1. InP(110) (F4̄3m) contacted by Sb(0001) (R3̄m), fit 4: ML-r²SCAN+rVV10 with HSE06 band edges (remark: this method failed a lab check) electron Schottky barrier 0.45 eV
2. ZnPdF₆(0001) (R3̄) contacted by V₂AlC(0001) (P6₃/mmc): ML-r²SCAN+rVV10 with HSE06 band edges (remark: this method failed a lab check) electron Schottky barrier 0.61 eV
3. RbO(011) (Immm) contacted by Cu₃Sn(001) (Pmmn): ML-r²SCAN+rVV10 with HSE06 band edges (remark: this method failed a lab check) electron Schottky barrier 2.71 eV
4. Mg₂SiO₄(010) (Pnma) contacted by LaZn₅(112̄1) (P6/mmm): ML-r²SCAN+rVV10 with HSE06 band edges (remark: this method failed a lab check) electron Schottky barrier 2.40 eV
5. Pmmn CuTe(001) on Pca21 HfO2(100), fit 2: ML-r²SCAN+rVV10 with HSE06 band edges (remark: this method failed a lab check) electron Schottky barrier 2.38 eV
6. P-6m2 WN(0001) on P-1 HfZrO4(001) [baddeleyite (001)]: ML-r²SCAN+rVV10 with HSE06 band edges (remark: this method failed a lab check) electron Schottky barrier 1.31 eV
7. Pm-3n Nb3Te(110) on P63/mmc BN(0001): ML-r²SCAN+rVV10 with HSE06 band edges (remark: this method failed a lab check) electron Schottky barrier 1.81 eV
8. LaOF(100) (P4/nmm) contacted by TaN(101̄0) (P6̄2m): ML-r²SCAN+rVV10 with HSE06 band edges (remark: this method failed a lab check) electron Schottky barrier 2.26 eV
9. La₄Ti₃O₁₂(0001) (R3̄) contacted by LaSe(100) (Fm3̄m): ML-r²SCAN+rVV10 with HSE06 band edges (remark: this method failed a lab check) electron Schottky barrier 0.34 eV
10. BaTe(100) (Fm3̄m) contacted by ScS(100) (Fm3̄m): ML-r²SCAN+rVV10 with HSE06 band edges (remark: this method failed a lab check) electron Schottky barrier 0.17 eV
11. RbAu(110) (Pm3̄m) contacted by RuO₂(110) (P4₂/mnm): ML-r²SCAN+rVV10 with HSE06 band edges (remark: this method failed a lab check) electron Schottky barrier 0.27 eV
12. ZrOS(110) (P2₁3) contacted by YSi(010) (Cmcm): ML-r²SCAN+rVV10 with HSE06 band edges (remark: this method failed a lab check) electron Schottky barrier 0.63 eV